Calculated results with some random noise added

We ran approximate HSE06 on the complex formed by Al on the Zr site and C on the O site in ordered Hf0.5Zr0.5O2 in Pc (long-range-ordered alloy) and found that its binding energy (positive if they attract) (Al_Zr(-1) + C_O(+1) → Al_Zr–C_O(0)) is 1.4 eV.
When the complex formed by Al on the Zr site and Mg on the Zr site in m-ZrO2 is calculated with approximate HSE06 (remark: the host may rearrange around Al_Zr–Mg_Zr(+2); the host may rearrange around Al_Zr(+1); the host may rearrange around Mg_Zr(+1)), the binding energy (positive if they attract) (Al_Zr(+1) + Mg_Zr(+1) → Al_Zr–Mg_Zr(+2)) is 0.78 eV.